Calculated results with some random noise added

approximate HSE06 gives the V_Si defect adjacent to a vacancy on the Si sublattice in silicon a binding energy (positive if they attract) (between neutral defects) of 2.33 eV. approximate HSE06 predicts that the N_O-Ti_Ga complex in β-Ga2O3 (remark: N_O–Ti_Ga(+4) may not be converged) has a fixed-charge binding energy for N_O(+3) + Ti_Ga(+1) → N_O–Ti_Ga(+4) of -1.63 eV. approximate HSE06 predicts that a copper interstitial beside carbon on the oxygen site in monoclinic HfO2 (remark: C_O–Cu_i(+7) may not be converged; the host may rearrange around C_O(+6); C_O(+6) may not be converged; a level of C_O–Cu_i may be missing) has a binding energy (positive if they attract) (C_O(+6) + Cu_i(+1) → C_O–Cu_i(+7)) of -0.3 eV. approximate HSE06 predicts that a complex of P on the Si site and an O atom at an interstitial site in 4H-SiC has a binding energy (positive if they attract) (Fermi level at the valence band's top) of 0.42 eV. approximate HSE06 predicts that Sc on Zr's site next to Si on Zr's site in monoclinic ZrO2 has a fixed-charge binding energy (q = 0) of -0.12 eV. approximate HSE06 gives the first-neighbour pair formed by Al on the Zn sublattice and the Ga-on-Zn substitution in wurtzite ZnO (space group P63mc) a charge-neutral pair binding energy of -1.34 eV. approximate HSE06 predicts that the C_Si-Ga_Si pair in zinc-blende SiGe (space group F-43m) (an ordered alloy) (remark: C_Si–Ga_Si(-1) can rearrange into a lower defect; C_Si(0) can rearrange into a lower defect) has a binding energy (Fermi level at the conduction band's bottom) of 0.14 eV. approximate HSE06 predicts that a nearest-neighbor pair of a Li atom at an interstitial site and C at an O site in α-quartz SiO2 (remark: the host may rearrange around C_O–Li_i(+3); C_O–Li_i(+3) may not be converged) has a binding energy (positive if they attract) (C_O(+2) + Li_i(+1) → C_O–Li_i(+3)) of -1.82 eV. approximate HSE06 predicts that the Si_Hf substitutional defect next to the La-on-Hf substitution in Hf0.5Zr0.5O2 in hafnia's polar orthorhombic form, with Hf and Zr in alternate (001) planes (remark: the host may rearrange around La_Hf–Si_Hf(+1)) has a stabilization energy of the pair in La_Hf(0) + Si_Hf(+1) → La_Hf–Si_Hf(+1) of 0.52 eV. approximate HSE06 predicts that the nearest-neighbour pair of Cl occupying one O site and C occupying one O site in α-Al2O3 (remark: C_O–Cl_O(-1) has rearranged away from the named sites; the host may rearrange around Cl_O(-1)) has a binding energy (positive if they attract) (Fermi level at the conduction band's bottom) of 1.37 eV. approximate HSE06 predicts that the Cl_S-Cl_S complex in bulk 2H-WS2 has a charge-conserving binding energy for Cl_S(0) + Cl_S(0) → Cl_S–Cl_S(0) of 0.6 eV. approximate HSE06 predicts that Si occupying one As site immediately neighbouring the Be_B substitutional defect in cubic BAs has a complex binding energy for total charge -1 of -0.01 eV. approximate HSE06 gives the F_S substitutional defect immediately neighbouring substitutional Se on the S site in 2H-MoS2 (space group P63/mmc) (remark: F_S–Se_S(0) has its parts in two layers) a complex binding energy for total charge 0 of 0.18 eV. approximate HSE06 gives C on Ga's site next to Cd on Ga's site in wurtzite GaN (space group P63mc) a complex binding energy with E_F at the valence band's top of 1.34 eV. approximate HSE06 gives a single H interstitial in the first coordination shell of the F_O substitutional defect in bixbyite Y2O3 a binding energy (Fermi level at the conduction band's bottom) of -0.63 eV. approximate HSE06 predicts that a nearest-neighbor pair of oxygen in place of one carbon atom and nitrogen substituting for carbon in diamond (C) has a pair binding energy (N_C(0) + O_C(0) → N_C–O_C(0)) of 4.01 eV. approximate HSE06 predicts that an O atom occupying a P site next to Se substituting for P in zinc-blende InP (remark: the host may rearrange around O_P–Se_P(0)) has a binding energy, neutral complex from neutral partners of 0.47 eV. approximate HSE06 gives a complex of a single Si vacancy and an extra H atom between lattice sites at nearest-neighbour separation in sinoite (Si2N2O) (remark: v_Si–H_i(-3) may not be converged; the host may rearrange around v_Si(-2); v_Si can rearrange into a lower defect) an energy gain upon v_Si(-2) + H_i(-1) → v_Si–H_i(-3) of 4.54 eV. approximate HSE06 predicts that N on O's site next to N on O's site in hexagonal GeO2 has a binding energy for all-neutral constituents of 1.11 eV. approximate HSE06 predicts that the S_As-Sn_In pair in CuAu-I ordered InGaAs2 (space group P-4m2) (an ordered alloy) has a binding energy (positive if they attract) (S_As(+1) + Sn_In(+1) → S_As–Sn_In(+2)) of -0.44 eV. approximate HSE06 gives the Hf_La substitutional defect directly beside the O monovacancy in hexagonal La2O3 a defect-pair binding energy for Hf_La(+1) + v_O(+2) → Hf_La–v_O(+3) of 0.37 eV. approximate HSE06 gives the C_N-Mg_Al complex in wurtzite AlN an energy gain upon C_N(+1) + Mg_Al(-1) → C_N–Mg_Al(0) of 0.71 eV. approximate HSE06 gives arsenic at a gallium site next to a Zn_Ga substitution in zinc-blende GaAs a stabilization energy of the pair in As_Ga(+1) + Zn_Ga(-1) → As_Ga–Zn_Ga(0) of 0.5 eV. approximate HSE06 predicts that Mo at a site normally held by In and Si on the In sublattice on neighbouring sites in bixbyite In2O3 has a complex binding energy with E_F at the host's own trapped hole's level of -0.16 eV. approximate HSE06 gives a nearest-neighbor pair of Y on the Hf site and a La atom occupying a Hf site in hafnon, HfSiO4 a neutral-state association energy of 0.46 eV. approximate HSE06 gives a nearest-neighbor pair of a missing nitrogen atom and germanium replacing a silicon atom in β-Si3N4 a binding energy of the complex formed via Ge_Si(-2) + v_N(-1) → Ge_Si–v_N(-3) of 1.17 eV. approximate HSE06 predicts that the Si_B substitutional defect adjacent to a single C atom replacing N in h-BN (space group P63/mmc) has a stabilization energy of the pair in C_N(0) + Si_B(+1) → C_N–Si_B(+1) of 0.42 eV. approximate HSE06 predicts that a complex of a Ga_Zn substitution and Si in place of one Ga atom in InGaZnO4 (space group P2/m) (an ordered alloy) has a neutral binding energy of -0.78 eV. approximate HSE06 gives the S vacancy next to one Na atom in place of a host Zn atom in cubic ZnS a pair binding energy at total charge +1 of 1.51 eV. approximate HSE06 gives Mg on Sc's site next to a vacancy of O in bixbyite Sc2O3 an association energy for Mg_Sc(-1) + v_O(0) → Mg_Sc–v_O(-1) of -0.63 eV.